- a-C-Si-N-H (33 at.% Si, 20 at.% N and 6 at.% H, balance C, 2.328 g/cc): ML-r2SCAN+rVV10 (remark: a learned potential made the glass) ΔEf -0.02 eV/atom
- I4/m Hf5Te4(110) on P6/mmm BaAg5(0001): ML-r2SCAN+rVV10 (remark: this method failed a lab check) work of separation 1.24 J/m²
- amorphous Tm0.7Hf0.3O1.65 on monolayer MoS2: ML-r2SCAN with hybrid band edges (remark: a learned potential made the glass; this method failed a lab check; 4f levels left out) CBO (Tm0.7Hf0.3O1.65 relative to MoS2) 3.20 eV
- CaTa3O8(101) (No. 12), from the bulk band edges: ML-r2SCAN+U ionisation energy 3.80 eV